Estimates from a network trained on simulations for known or invented materials

Fe3 Pd9 Ta2 Zr4 [#123], neutral V_Zr center, under zirconium-rich conditions by ML-DFT-r2SCAN -> formation energy 2.3 eV
Pd3GaO6 [Cmmm], neutral O vacancy, O-rich by ML-DFT-r2SCAN -> formation energy 1.9 eV
B4 C2 Ti3 V1 [#65], neutral v_Ti center, under titanium-rich conditions by ML-DFT-r2SCAN -> formation energy 4.9 eV
Fe (elemental iron) [#229], neutral V_Fe center, under iron-rich conditions by ML-DFT-r2SCAN -> formation energy 1.9 eV